According to ML-r2SCAN+U, SrNi(PO4)2 (C2/m) has an elastic constant C33 of 142 GPa.
According to ML-r2SCAN+U and HSE06, CaNi2V2O8 (I41cd, no. 110) has an elastic constant C33 of 179 GPa.
According to ML-r2SCAN meta-GGA, PmScSiO5 (P212121, no. 19) has an elastic constant C33 of 238 GPa.
At the ML-r2SCAN meta-GGA level, La3Co7Si2 (R-3m, no. 166) shows an elastic constant C33 of 178 GPa.
At the ML-r2SCAN meta-GGA level, Sr2MgTi7Si3Ge3Pt4 (P4mm) shows an elastic constant C33 of 147 GPa.
At the ML-r2SCAN meta-GGA level, Sr2Pt6BAs (R-3m) shows an elastic constant C33 of 191 GPa.
According to ML-r2SCAN meta-GGA, CuNb4S8 (P63/mmc, no. 194) has an elastic constant C33 of 80 GPa.
According to ML-r2SCAN meta-GGA, CaAg4Si2 (Cmmm, no. 65) has an elastic constant C33 of 139 GPa.
At the ML-r2SCAN meta-GGA level, Li4Y3ThS8 (R32) shows an elastic constant C33 of 99 GPa.
According to ML-r2SCAN meta-GGA, LaMgRuPt2 (I-4m2, no. 119) has an elastic constant C33 of 184 GPa.
At the ML-r2SCAN meta-GGA level, Na6GaGe2 (C2/m, no. 12) shows an elastic constant C33 of 34 GPa.
At the ML-r2SCAN meta-GGA level, Sr3Ca2Pd2 (C2/m) shows an elastic constant C33 of 39 GPa.